Calculated results with some random noise added

approximate HSE06 predicts that a Zn–Zn defect pair (Zn_Al–Zn_Al) in α-Al2O3 (R-3c) has a (1+/0) donor level below the conduction band of 7.74 eV.

approximate HSE06 gives a Sc–Cl defect pair (Sc_Zr–Cl_O) in monoclinic ZrO2 (P21/c) a (2+/0) transition level below the conduction band of 3.83 eV.